Estimates, from a fitted model

Columns: ML-estimated bandgap [electron-volts]; ML-estimated Debye characteristic temperature [kelvin]; ML-estimated heat of formation [eV/atom]; ML-estimated heat conductivity [W/(m K)]
Ag2P4S20SiZn7, 2.94 290 -0.64 1.2
Pm-3m Cs0.4K0.6Br, 7.02 150 -2.1 1.1
Cd0.96Zn0.04Te, 1.52 160 -0.51 3.4
C2/c Na0.98K0.02BiO2, 2.44 250 -1.5 1.9
Cm RhB3Sb3, 0.76 380 -0.05 12
La3W(BrO2)3, 3.58 280 -3.0 1.4
CaLi0.94Cs0.06As, 1.66 360 -1.1 3.0
Cs5Gd3SiS9, 3.52 180 -1.9 0.72
Ba3Se3FO8, 4.51 270 -2.2 1.5
Y2VNiSe6, 0.29 250 -1.3 0.9
GaAgGeTe4, 0.85 180 -0.23 1.1
K2Al2Te3Se, 2.55 180 -1.1 0.9
P4/mmm K2BeBr4, 6.27 160 -1.8 0.9
AgMg3AlSe5, 3.03 240 -1.2 0.9
SrSc2Ga2HgTe8, 0.83 180 -0.9 0.59
AgGa0.68In0.32Te2, 1.17 170 -0.31 1.0
In7.6Bi18.4S38, 1.28 200 -0.42 0.78
In2GePbSe6, 1.64 170 -0.51 0.55
KErSe4, 1.71 210 -1.3 1.2
P42/mnm Mn0.8Co0.2F2, 7.12 420 -2.8 3.5
Ba1.9O6Pb0.1ScTa, 4.11 460 -3.5 3.9
GeS1.97O0.03, 3.47 240 -0.46 3.7
Na2EuSiS4, 2.62 270 -1.6 1.4
Cc K3Ta1.96Sm0.04AsS11, 2.20 200 -0.9 0.9